ML estimates for known or invented materials:

| compound | space group | functional | DOS at E_F with SOC [per eV per atom] |
|---|---|---|---|
| MgSc12Zn12Ag3Rh8 | P-62m, no. 189 | ML-r2SCAN | 0.616 |
| Sr4Pt2LiP | P-6m2, no. 187 | ML-r2SCAN | 0.428 |
| BaTi2Zn2Cu9 | P-6, no. 174 | ML-r2SCAN | 0.546 |
| Zr2CuAuSn2 | P3m1, no. 156 | ML-r2SCAN | 0.224 |
| La3YAu8 | Ibam | ML-r2SCAN | 0.556 |
| BaPd3Bi3 | C2/m, no. 12 | ML-r2SCAN | 0.459 |
| Sr3PtGe3 | Cmcm, no. 63 | ML-r2SCAN | 0.385 |
| SnMnRuRh | F-43m, no. 216 | ML-r2SCAN | 0.499 |